Estimated by a model fitted to DFT

monoclinic HfO2, K_i–Cu_i pair by surrogate DFT-HSE06 -> binding energy (positive if they attract) (Cu_i(+1) + K_i(+1) → Cu_i–K_i(+2)) -0.02 eV